Rough figures, taken from calculations and perturbed at random

[approximate HSE06] monoclinic HfO2 (P21/c), Al on Hf's site next to S on O's site (remark: a level of Al_Hf–S_O may be missing): transition level above valence band (+3/-1) = 2.32 eV